Output of a DFT surrogate for real and hypothetical materials (not calculations)

crystal  space group  case  functional  remark  result
monoclinic BeSiS$_3$  P2$_1$/c  Si self-interstitial, growth conditions giving the lowest defect formation energy  ML-r2SCAN+rVV10 with HSE06 band edges  further charges may be stable  formation energy (charge 0, Fermi level at VBM) 3.42 eV
Ag2B4O7  P-1  -  ML-r2SCAN + spin-orbit coupling  -  conduction-band spin-splitting constant α 0.0000 eV Å
orthorhombic CaAu$_{10}$Zn$_2$  Fmmm  -  ML-r2SCAN  -  cohesive energy per atom with spin-orbit coupling (SOC) 3.41 eV per atom
C10H10Br2O2  P-1  -  ML-r2SCAN+rVV10 shifted to the HSE06 gap  -  estimated E$_{onset}$ − E$_g$ 0.097 eV